Zn on H-terminated diamond(110) was studied in ML-DFT (r2SCAN), where its interfacial energy γ equals -0.35 J/m².